Estimates, from a fitted model

For each compound: ML-estimated band gap [electron volts]; ML-estimated highest phonon frequency [cm⁻¹]
FKSeZn (P4/nmm, #129), 3.22, 327
Ba2MnO4, 1.39, 636
Ca3Fe2O6, 2.15, 673
Rb2MgSi1.5Sn1.5Se8, 2.09, 473
In0.05Ga0.95As, 1.33, 271
NaAgHgGeTe4, 0.61, 240
CaCe1.62La0.38S4 (I-43d, #220), 2.15, 322
O4PPbTl, 3.68, 1045
PAu0.95B0.05O4, 2.67, 1172
Ba0.36Sr0.64Li2SnS4, 2.93, 420
AuORb, 2.04, 538
Cl3GaO9, 6.68, 1129
SnH5CI1.4Br1.6N2 (Amm2, #38), 1.85, 2967
TiNiW0.028O2.82S0.18, 1.98, 732
K2SnI5.8Br0.2, 1.46, 184
DyWSe4Cl, 1.41, 337